Estimates, from a fitted model

Columns: ML-estimated fundamental band gap [eV]; ML-estimated highest phonon frequency [cm⁻¹]
Na3Li4BS5 | 3.78 865
V2TmLaO8 | 3.44 898
CsTb0.25La0.75Se2 | 2.95 180
Zr0.4Ti0.6SnSe3 | 0.72 277
CaFeSe0.2S0.8O | 1.68 618
CsEuC2O6 | 3.37 1487
Mg0.93Zn0.07O | 7.13 560
ZnAlFO2 | 6.21 757